Surrogate-model predictions

{"formula": "α-quartz SiO2", "case": "Sc_Si-N_i pair", "xc": "ML-predicted HSE06", "binding energy (positive if they attract) (between neutral defects) [eV]": 3.11}
{"formula": "β-Ga2O3", "sg": "C2/m", "case": "Li-on-Ga substitution paired with the Cl_i defect at nearest-neighbour distance", "xc": "ML-estimated HSE06", "pair binding energy (Li_Ga(-2) + Cl_i(+1) → Li_Ga–Cl_i(-1)) [eV]": 1.97}
{"formula": "monoclinic HfO2", "case": "extra Li atom between lattice sites immediately neighbouring Mo at a site normally held by Hf", "xc": "estimated HSE06", "binding energy of the +2 complex [eV]": -0.1}
{"formula": "alpha-Al2O3", "sg": "R-3c", "case": "complex of an As_Al substitution and a Ga_Al substitution", "xc": "surrogate HSE06", "complex binding energy for total charge -2 [eV]": 0.07}